Machine-learning estimates for real and hypothetical materials (not calculations).

With ML-r²SCAN+rVV10 with HSE06 band edges, we obtain for Ni₃Sn₄(201̄) on CdCl₂(0001) (remark: this method failed a lab check) a ΦBp of 4.4 eV.
With ML-DFT-r2SCAN, we obtain for Ir5InSi [P4/mmm] a free-carrier plasma energy without interband screening of 4.9 eV.
Calculations on BS2 [P21/c] (at 300 K) with ML-DFT-r2SCAN yield a thermal-conductivity-weighted median phonon group velocity of 2.9 km s⁻¹.
Calculations on the NaAg₂GaF₆ (1 1 0) surface [P2₁/c] with ML-DFT-r2SCAN yield an estimated energy gap at the surface of 2.3 eV.
With ML-r²SCAN+rVV10, we obtain for Ti₃MoTe₂Se₄O₂ [P3m1] a ρλ of 99 ×10⁻¹⁶ Ω m².
With ML-r²SCAN shifted to the HSE06 gap, we obtain for Ba₃ZrGe₂O₉ [P3̄m1] a V-number of 36.
Calculations on Zn(XeF₂)₅(PF₆)₂ [Fmmm] with ML-DFT-r2SCAN yield a frequency of the highest longitudinal optical (LO) mode at the Γ point of 870 cm-1.
With ML-r²SCAN+rVV10 shifted to the HSE06 gap, we obtain for ordered RbBr₀.₂₅Cl₀.₇₅ [Pm3̄m] a V-number of 46.